formula, symmetry, method, remark, result
In5Pd2Ba, Immm, ML-r²SCAN, -, lowest volume plasmon energy Ep 11.0 eV
Ir3NiBa2, R-3m, ML-r²SCAN, "probably metallic, and in good metals electrons carry most of the heat", minimum lattice thermal conductivity κ_min 0.517 W/m·K